Estimated by a model fitted to DFT

At the ML-estimated DFT-HSE06 level, Nb on W's site next to P on W's site in 2H-WS2 [P63/mmc] shows an E_b for neutral pair from neutral constituents (energy cost of separating the pair) of 0.1 eV.

At the ML-DFT-r2SCAN level, C migration by the interstitial mechanism in GeO2 [P42/mnm] (rutile, charge +2) shows a migration barrier of 1.55 eV.

According to ML-estimated DFT-HSE06, the Zr–vacancy complex (ZrGa–VGa) in cubic gallium monoarsenide has an E_b for neutral pair from neutral constituents (energy cost of separating the pair) of 1.62 eV.

At the ML-predicted DFT-HSE06 level, the Al–Zn complex (AlGe–ZnGe) in germanium-I (remark: shallow levels aren't counted) shows a (3-/2-) level relative to the valence band maximum of 0.52 eV.

At the ML-DFT-HSE06 level, the Al–Be complex (Al_{In}–Be_{i}) in cubic diindium trioxide shows an E_b for Fermi energy at mid-gap (energy cost of separating the pair) of 0.43 eV.

According to ML-DFT-HSE06, the Fe–P complex (FeAl–PO) in alpha-aluminum(III) oxide [R-3c] (remark: shallow levels aren't counted) has a (4+/5+) level relative to the valence band maximum of 0.24 eV.

At the ML-DFT-HSE06 level, the S–Li complex (S_{Si}–Li_{i}) in diamond cubic elemental silicon [Fd-3m] shows an E_b for S_{Si} (q = +1) + Li_{i} (q = +1) -> (S_{Si}-Li_{i}) (q = +2) (energy cost of separating the pair) of -0.16 eV.

According to surrogate DFT-HSE06, V_{Y}-mediated Hf_{Y} diffusion in bixbyite yttrium sesquioxide (q = -2) has a migration barrier of 3.18 eV.

According to ML-predicted DFT-HSE06, Zn on Si's site next to interstitial O in 4H-SiC [P63mc] (remark: shallow levels aren't counted) has a (2-/-) level relative to the valence band maximum of 2.06 eV.

According to estimated DFT-HSE06, the Ag–Lu complex (AgZn–LuZn) in zincite (zinc monoxide) has an E_b for Ag_{Zn} (q = -1) + Lu_{Zn} (q = +1) -> (Ag_{Zn}-Lu_{Zn}) (q = 0) (energy cost of separating the pair) of 0.55 eV.

At the ML-predicted DFT-HSE06 level, the Nb–Si complex (NbHf–SiO) in monoclinic hafnium(IV) oxide [P2_1/c] shows an E_b for Nb_{Hf} (q = -1) + Si_{O} (q = -2) -> (Nb_{Hf}-Si_{O}) (q = -3) (energy cost of separating the pair) of 0.2 eV.

At the ML-estimated DFT-HSE06 level, the Ti–Co complex (Ti_{Zr}–Co_{i}) in HfZrO4 (hafnium zirconate) [Pc] (chemically ordered alloy) shows an E_b for Ti_{Zr} (q = -1) + Co_{i} (q = -1) -> (Ti_{Zr}-Co_{i}) (q = -2) (energy cost of separating the pair) of 0.41 eV.

At the ML-DFT-HSE06 level, Ge on C's site next to interstitial Li in C [Fd-3m] shows an E_b for Fermi energy at mid-gap (energy cost of separating the pair) of 0.27 eV.

According to ML-predicted DFT-HSE06, the As–N complex (AsGa–NGa) in wurtzite gallium mononitride [P6_3mc] has an E_b for As_{Ga} (q = +2) + N_{Ga} (q = 0) -> (As_{Ga}-N_{Ga}) (q = +2) (energy cost of separating the pair) of 0.93 eV.

According to ML-DFT-HSE06, the Ga–P complex (GaIn–PIn) in cubic indium monophosphide [F-43m] (remark: shallow levels aren't counted) has a (+/2+) level relative to the valence band maximum of 0.95 eV.

According to ML-predicted DFT-HSE06, the La–Sc complex (LaGa–ScGa) in monoclinic gallium sesquioxide (remark: shallow levels aren't counted) has a (0/+) level relative to the valence band maximum of 0.58 eV.